Estimated by a model fitted to DFT

R-3m Bi(01-12) on P-6m2 WC(10-10) by ML-predicted r2SCAN+rVV10 -> ideal work of separation 1.55 J/m2
YbIn (110)/ZrRh₃ (110) by ML-predicted r2SCAN+rVV10 -> ideal work of separation 3.68 J/m2